{"formula": "Sc10Zn6Sn3Ge2N3", "sg": "P222", "xc": "ML-r2SCAN", "average interband contribution to Im(ε) in the 800–2500 nm range": 25.5}
{"formula": "hexagonal SrIr2P", "sg": "No. 180", "xc": "ML-r2SCAN", "average interband contribution to Im(ε) in the 800–2500 nm range": 25.3}
{"formula": "monoclinic Ca4BTeS2", "sg": "No. 10", "xc": "ML-r2SCAN", "average interband contribution to Im(ε) in the 800–2500 nm range": 5.4}
{"formula": "tetragonal ordered Ni2Zn0.5Cd2.5", "sg": "No. 123", "xc": "ML-r2SCAN", "average interband contribution to Im(ε) in the 800–2500 nm range": 28.9}
{"formula": "tetragonal BaPt4Si4", "sg": "No. 87", "xc": "ML-r2SCAN", "average interband contribution to Im(ε) in the 800–2500 nm range": 12.6}
{"formula": "hexagonal SnZn6Si4", "sg": "No. 187", "xc": "ML-r2SCAN", "average interband contribution to Im(ε) in the 800–2500 nm range": 69.9}
{"formula": "tetragonal Sr2Sn5Au", "sg": "No. 139", "xc": "ML-r2SCAN", "average interband contribution to Im(ε) in the 800–2500 nm range": 63.5}
{"formula": "orthorhombic Zn16Ni3Pt12Rh", "sg": "No. 47", "xc": "ML-r2SCAN", "average interband contribution to Im(ε) in the 800–2500 nm range": 24.8}